intermetallic La3Cu2Sn4 in #12
functional: ML-r2SCAN
bulk modulus B: 67 GPa

mercury cadmium titanium telluride (Hg8Cd3TiTe12) in #1
functional: ML-r2SCAN+rVV10, quasi-harmonic to first order
r²SCAN orientation-averaged coefficient of linear thermal expansion at 300 K: 5.3 10⁻⁶/K